Output of a DFT surrogate (not simulated directly)

crystal & space group & case & theory & remark & result \\
\hline
BaMgVN3 & C2/c & - & ML-r2SCAN+SOC & - & conduction-band spin splitting 0.0 meV \\
InAl$_7$O$_{12}$ & R$\bar{3}$ & - & ML-DFT-r2SCAN & - & atomisation energy per atom 6.19 eV per atom \\
KLiS & Pnma & native potassium interstitial, in the growth regime where the defect forms most readily & ML-r2SCAN+rVV10 with HSE06 band edges & further charges may be stable & formation energy (charge 0, Fermi level at VBM) 3.35 eV \\
tetragonal FePd(001)/cubic C(100), coincidence cell 2 & - & - & ML-r2SCAN+rVV10 & - & shortest distance across the interface 2.00 Å \\
Cs$_2$Pt$_4$Zn$_3$ & Ibam & - & ML-DFT-r2SCAN & - & ε″(633 nm) 14.7 \\
Ti$_3$Ni$_4$Bi$_2$As$_2$ & C2/c & - & ML-DFT-r2SCAN & - & phonon free energy at 1000 K -368 meV per atom \\
CaRh$_6$Sn$_3$Si & P$\bar{6}$m2 & - & ML-DFT-r2SCAN & - & reflectance at a wavelength of 450 nm 49.3 % \\
Li3Al14Ge7SbSe31 & Cccm & - & ML-DFT-r2SCAN & - & Fröhlich coupling constant α for electrons 1.45 \\